ML-hybrid DFT (HSE06) gives the calcium lanthanum silver fluoride CaLaAgF6 (P3) a predicted bandgap energy of 5.72 eV.
ML-HSEsol predicts that Cs16Ag7Tl8InF48 (R-3) has a predicted bandgap energy of 1.51 eV.